# Machine-learning estimates (not first-principles results)

[ML-r2SCAN+U and HSE06] In2MgO6Pd (space group P-1, #2): static dielectric constant = 11.5
[ML-r²SCAN] HgNa2O2 (space group I4/mmm, #139): static dielectric constant = 6.06
[ML-r2SCAN+U and HSE06] CsCuInO18P6 (space group P-1, #2): static dielectric constant = 5.41
[ML-r2SCANh] Ag2LiO4V (space group P2/c, #13): static dielectric constant = 15.7
[ML-r2SCAN and r2SCAN+rVV10] BiGaTe (space group Pm, #6): static dielectric constant = 11.8
[ML-r2SCAN+rVV10] S2SnZn (space group P-4m2, #115): static dielectric constant = 21.7
[ML-r2SCANh] CsNbO2 (space group P63/mmc, #194): static dielectric constant = 12.9
[ML-r2SCAN and HSE06] Ca2CuF6 (space group Cmce): static dielectric constant = 6.6
[ML-PBEsol] Ge7SnO16 (space group I-4m2): static dielectric constant = 8.3
[ML-r2SCAN0] O4Sr2Ti (space group Pnma, #62): static dielectric constant = 8.4
[ML-r²SCAN] Ag2Al3BO9Si (space group Pca21, #29): static dielectric constant = 6.9
[ML-r2SCANh] Al2LiNaO4 (space group P2/m, #10): static dielectric constant = 9.9